Estimates for ideal, clean interfaces

* hexagonal Ru(10-10)/hexagonal NiAs(10-10): ML-r²SCAN+rVV10 work of separation 3.2 J/m²
* cubic Cu3Au(110)/cubic RbBr(100): ML-r²SCAN+rVV10 (remark: this method failed a lab check: work of separation) work of separation 0.4 J/m²
* interface between Ca(111) and N-terminated Ti3AlN(111): ML-r²SCAN+rVV10 (remark: this method has passed no lab check, and failed one on pairs that react) work of separation 2.2 J/m²
* cubic Ge(100)/cubic AlAs(100): ML-r²SCAN+rVV10 work of separation 1.6 J/m²
* P4/mmm CuAu(001) on I4/mmm Ba2PbO4(001): ML-r²SCAN+rVV10 (remark: this method failed a lab check: work of separation) work of separation 1.6 J/m²
* tetragonal Nb21S8(100)/cubic YN(100): ML-r²SCAN+rVV10 (remark: this method failed a lab check: work of separation) work of separation 2.1 J/m²
* Ca(111) on OsO2(110) (rutile structure): ML-r²SCAN+rVV10 (remark: this method has passed no lab check, and failed one on pairs that react) work of separation 3.8 J/m²
* cubic YH2(111)/trigonal Ge2As2Te5(0001): ML-r²SCAN+rVV10 (remark: this method failed a lab check: work of separation) work of separation 1.1 J/m²
* hexagonal SrAg5(11-21)/orthorhombic RuB2(001): ML-r²SCAN+rVV10 work of separation 2.5 J/m²
* Pnma MoGe2(100) on P21/c Pt5Se4(001): ML-r²SCAN+rVV10 work of separation 1.4 J/m²
* Fm-3m InTe(110) on R-3m SrCeN2(10-14): ML-r²SCAN+rVV10 (remark: this method failed a lab check: work of separation) work of separation 0.9 J/m²
* I-42d CuAlS2(110) on Pn-3m Cu2O(110): ML-r²SCAN+rVV10 work of separation 1.4 J/m²
* orthorhombic Ru5Si3(110)/orthorhombic Cr3C2(001): ML-r²SCAN+rVV10 work of separation 5 J/m²
* hexagonal Tc(10-10)/cubic Ir(110): ML-r²SCAN+rVV10 work of separation 5.3 J/m²
* AlB2-type YSi2(11-20)/cubic Fe(110): ML-r²SCAN+rVV10 work of separation 3.2 J/m²
* interface between Ru(0001) and BaO-terminated BaTiO3(001): ML-r²SCAN+rVV10 (remark: this method failed a lab check: a work of adhesion's change between two substrates) work of separation 0.9 J/m²
* monoclinic TaSe3(10-2)/monoclinic Nb6C5(110): ML-r²SCAN+rVV10 work of separation 2 J/m²
* interface between Co(0001) and N-terminated Ta2N(11−21): ML-r²SCAN+rVV10 (remark: this method has passed no lab check, and failed one on pairs that react) work of separation 3.1 J/m²
* cubic ScB12(110)/cubic MgPd(110): ML-r²SCAN+rVV10 work of separation 3 J/m²
* cubic Fe(110)/cubic Cu3NbS4(110): ML-r²SCAN+rVV10 (remark: this method failed a lab check: work of separation) work of separation 1.4 J/m²
* Pnma Co2Si(101) on P6222 NbSi2(0001): ML-r²SCAN+rVV10 work of separation 4.7 J/m²
* trigonal MgBr2(0001)/monoclinic YNbO4(22-1): ML-r²SCAN+rVV10 work of separation 0.2 J/m²
* P63/mmc Ti(0001) on Pm-3m PbTiO3(100): ML-r²SCAN+rVV10 (remark: this method failed a lab check: work of separation) work of separation 3.5 J/m²
* cubic PrB6(111)/rhombohedral Bi3Se4(0001): ML-r²SCAN+rVV10 work of separation 0.5 J/m²